ML estimates for real and hypothetical materials:

| Crystal | Symmetry | Theory | Imaginary part of the interband dielectric function at 5 eV |
|---|---|---|---|
| V12RhBe3 | Pmmm, no. 47 | ML-r2SCAN | 8.9 |